Values estimated by a neural network for known or invented materials (not simulated directly).

Compound	Space group	Method	Ratio of bulk to shear moduli (K/G)
Ca5PtAu4	P4/mmm	ML-r²SCAN	2.48
TmRh2Si2	I4/mmm	ML-r²SCAN	1.79
Ca2Au4In3Sn	P-4m2, tetragonal	ML-r²SCAN	5.25
Sc3AuO6	P-62m, hexagonal	ML-r²SCAN	2.82
NaLuGe3TeSe4	P-1	ML-r2SCAN+rVV10	1.50
Zn2In5Pt5	R-3m	ML-r²SCAN	3.50
Ni5SiSe2	I4/mmm, tetragonal	ML-r2SCAN+rVV10	1.40
LaPt9In2	P4/mmm, tetragonal	ML-r²SCAN	3.32